Zr6TaSn in Pm-3, cubic, (211) surface
functional: ML-r²SCAN
WF: 3.6 eV

BL GaSiTe
functional: ML-r2SCAN+rVV10
remark: this method failed a lab check
work of adhesion: 0.26 J/m2

Ge26As40Te26Se8 glass
functional: an ML model of a learned potential
ρ_mass: 5.0 g/cm^3

Sr4Ca9InO11 in P6322, hexagonal
functional: ML-r²SCAN
predicted band gap E_g: 0.0 eV

rhombohedral Al2O3(0001) covered by ZnTe(110), coincidence cell 2
functional: ML-r2SCAN+rVV10
remark: this method failed a lab check
interfacial work of separation: 0.5 J/m2

P63mc GaN(10-10) on P21/m V2O5(001)
functional: ML-r2SCAN+rVV10 with HSE06 band edges
hole barrier from GaN into V2O5: 1.8 eV

CsGa5Te8 in I-4m2
functional: ML-r2SCAN+rVV10
valence-band hole effective mass: 0.7 m_e

Cu3Sc5In2S10 in P3m1, trigonal, (0001) surface, from the bulk band edges
functional: ML-HSE
ionization potential: 4.9 eV

Ca24Hf3IrO32 in Pm-3m, cubic, (100) surface
functional: ML-r²SCAN
surface energy per unit area: 0.8 J/m2

ScSi2O6 in P-1, neutral Sc vacancy, Sc-rich
functional: ML-r²SCAN
formation energy E_f: 15.1 eV

K2Ba2AsP in Cc, (010) surface
functional: ML-r²SCAN
ionization potential: 2.3 eV

PrCuS2 in P21/c, monoclinic
functional: ML-r²SCAN
remark: without LO-TO splitting
maximum zone-center phonon frequency (no LO-TO splitting): 317 cm-1

GaSb/GaSb0.9375As0.0625, strained to GaP (001)
functional: ML-HSE06+SOC
remark: this method failed a lab check
hole barrier from GaSb into GaAs0.0625Sb0.9375: 0.1 eV

CeAgNSe in P4/nmm
functional: ML-r2SCAN+rVV10
shear modulus μ: 40 GPa

Pu4HfZrNi2S10 in Cmc21, orthorhombic
functional: ML-r²SCAN
bulk modulus K: 78 GPa

AgScO2 in R-3m, rhombohedral, Mn on the Sc site
functional: ML-HSE
remark: further charges may be stable
transition level ε(+/0) measured from the VBM: 1.2 eV